compound, functional, remark, estimated band gap energy by the Tauc method [eV]
melt-quenched amorphous CaO-MgO (molar ratio 53:47), ML-r²SCAN with HSE06's shift, a learned potential made the glass; this method failed a lab check, 4.32
melt-quenched amorphous Mn₅₄Zr₂₄S₂₂, ML-r²SCAN with HSE06's shift, a learned potential made the glass; this method failed a lab check, 2.83